Rough figures, taken from calculations and perturbed at random

We ran approximate HSE06 on the Ga vacancy directly beside In occupying one Ga site in wurtzite GaN (remark: In_Ga–v_Ga(+1) can rearrange into a lower defect; In_Ga–v_Ga can rearrange into a lower defect) and found that its transition level above valence band (+1/0) is 0.56 eV.